Machine-learning estimates, not calculations

ML-predicted r2SCAN+rVV10 run on cerium(111) on top of N-terminated tungsten carbide-structured tantalum nitride (10−12) (remark: this method has passed no lab check, and failed one on pairs that react) finished: work of separation W_sep = 3.73 J m-2
ML-predicted r2SCAN+rVV10 run on P42/mnm IrO2(110) on Pm-3m CuAu3(100) finished: work of separation W_sep = 2.17 J m-2
ML-predicted r2SCAN+rVV10 run on Cmcm Pd3Te2(021) on P63/mmc La(0001) finished: work of separation W_sep = 3.01 J m-2
ML-predicted r2SCAN+rVV10 run on tin(110)/dinickel germanide (101) interface finished: work of separation W_sep = 2.19 J m-2
ML-predicted r2SCAN+rVV10 run on Cmcm Pd3S(111) on Pm-3m MgAu(110) finished: work of separation W_sep = 2.67 J m-2
ML-predicted r2SCAN+rVV10 run on tantalum dioxide (100)/cubic carbon(111) interface (remark: this method failed a lab check: work of separation) finished: work of separation W_sep = 2.77 J m-2
ML-predicted r2SCAN+rVV10 run on Cr3C(010)/ruthenium(0001) interface finished: work of separation W_sep = 6.27 J m-2
ML-predicted r2SCAN+rVV10 run on lithium(110) on top of CoO-terminated PtCoO2(01−11) (remark: this method has passed no lab check, and failed one on pairs that react) finished: work of separation W_sep = 2.66 J m-2
ML-predicted r2SCAN+rVV10 run on YRh2(110)/barium fluoride (110) interface (remark: this method failed a lab check: work of separation) finished: work of separation W_sep = 1.25 J m-2
ML-predicted r2SCAN+rVV10 run on ZrRh3(100)/hexagonal boron nitride (0001) interface (remark: this method failed a lab check: work of separation) finished: work of separation W_sep = 0.88 J m-2
ML-predicted r2SCAN+rVV10 run on gold(111)/lanthanum fluorosulfide (001) interface (remark: this method failed a lab check: work of separation) finished: work of separation W_sep = 0.78 J m-2
ML-predicted r2SCAN+rVV10 run on titanium trialuminide (101)/SmSI(0001) interface (remark: this method failed a lab check: work of separation) finished: work of separation W_sep = 0.5 J m-2
ML-predicted r2SCAN+rVV10 run on iron platinum (001)/Gd2BiO2(001) interface finished: work of separation W_sep = 3.59 J m-2
ML-predicted r2SCAN+rVV10 run on chromium(110)/dysprosium oxide (110) interface (remark: this method failed a lab check: work of separation) finished: work of separation W_sep = 2.03 J m-2
ML-predicted r2SCAN+rVV10 run on tantalum nitride (10-10) [P-6m2]/lead zirconate (011) interface (remark: this method failed a lab check: work of separation) finished: work of separation W_sep = 1.08 J m-2
ML-predicted r2SCAN+rVV10 run on antimony(0001)/Ir3Ge7(110) interface finished: work of separation W_sep = 1.13 J m-2